Surrogate-model predictions

ML-predicted r2SCAN+rVV10 predicts that P3221 SiO2(10-10) on R-3c IrF3(01-12) has an interfacial work of separation of 3.47 J/m².
ML-predicted r2SCAN+rVV10 predicts that copper gallium diselenide (101) on silver gallium sulfide (101) has an interfacial work of separation of 1.41 J/m².
ML-predicted r2SCAN+rVV10 gives Ti3AlN(100) on cubic carbon(100) (remark: this method failed a lab check: work of separation) an interfacial work of separation of 5.47 J/m².
ML-predicted r2SCAN+rVV10 gives HfW2(110) on Sr3P2O8(01-12) (remark: this method failed a lab check: work of separation) an interfacial work of separation of 1.75 J/m².
ML-predicted r2SCAN+rVV10 predicts that I4/mmm La2BiO2(101) on Pm-3m FeRh(110) has an interfacial work of separation of 1.88 J/m².
ML-predicted r2SCAN+rVV10 predicts that P4/nmm TaMoN(001) on P63/mmc Ho(0001) has an interfacial work of separation of 2.59 J/m².
ML-predicted r2SCAN+rVV10 predicts that vanadium(100) on strontium hafnate (010) (remark: this method failed a lab check: work of separation) has an interfacial work of separation of 2.56 J/m².
ML-predicted r2SCAN+rVV10 gives Fm-3m Pt(111) on P63/mcm Nb5N6(0001) an interfacial work of separation of 3.27 J/m².
ML-predicted r2SCAN+rVV10 predicts that tantalum diarsenide (20-1) on titanium aluminum carbide 312 (0001) has an interfacial work of separation of 4 J/m².
ML-predicted r2SCAN+rVV10 predicts that copper(111) on PdCu3(111) has an interfacial work of separation of 3.76 J/m².
ML-predicted r2SCAN+rVV10 predicts that Fm-3m LaSb(100) on P4/nmm LaOCl(001) (remark: this method failed a lab check: work of separation) has an interfacial work of separation of 0.29 J/m².
ML-predicted r2SCAN+rVV10 gives F-43m GaAs(111)A on Amm2 La4O4Se3(100) an interfacial work of separation of 0.6 J/m².
ML-predicted r2SCAN+rVV10 predicts that barium cerate (001) on InGaSb2(100) [zincblende (110)] has an interfacial work of separation of 1.12 J/m².
ML-predicted r2SCAN+rVV10 predicts that Ba2Nb5O9(001) on iron monoboride (210) has an interfacial work of separation of 1.65 J/m².
ML-predicted r2SCAN+rVV10 gives Ba3As14(010) on lanthanum oxyfluoride (100) an interfacial work of separation of 0.54 J/m².
ML-predicted r2SCAN+rVV10 gives La(111) on NiSi(011) (MnP structure) (remark: this method has passed no lab check, and failed one on pairs that react) an interfacial work of separation of 3.13 J/m².
ML-predicted r2SCAN+rVV10 gives Cu3Al(001) on AlInN2(110) [wurtzite (10-10)] (remark: this method failed a lab check: work of separation) an interfacial work of separation of 1.93 J/m².
ML-predicted r2SCAN+rVV10 predicts that SrSn(111) on ZrPtGe(100) has an interfacial work of separation of 1.92 J/m².
ML-predicted r2SCAN+rVV10 gives hafnium nitride (100) on bismuth iridate (100) an interfacial work of separation of 3 J/m².
ML-predicted r2SCAN+rVV10 predicts that Pd3B(010) on nickel disilicide (111) has an interfacial work of separation of 3.07 J/m².
ML-predicted r2SCAN+rVV10 predicts that Pm-3m Ba3SnO(100) on Fm-3m Rh(100) has an interfacial work of separation of 2.75 J/m².
ML-predicted r2SCAN+rVV10 predicts that dysprosium dihydride (110) on TmIn3(110) has an interfacial work of separation of 1.51 J/m².
ML-predicted r2SCAN+rVV10 gives molybdenum phosphide (10-11) on Ca2PI(0001) (remark: this method failed a lab check: work of separation) an interfacial work of separation of 0.53 J/m².
ML-predicted r2SCAN+rVV10 gives Co2MnSi(110) on CoGa(110) an interfacial work of separation of 4.36 J/m².